Machine-learning estimates, not calculations

P-3m1 Ni2In3(01-11) on Pmn21 WTe2(001) by ML-r2SCAN+rVV10 -> work per unit area to separate the interface into two free surfaces 0.76 J/m^2
tetragonal RbN3 (001)/orthorhombic PtGeSe (010) interface by ML-r2SCAN+rVV10 -> work per unit area to separate the interface into two free surfaces 0.59 J/m^2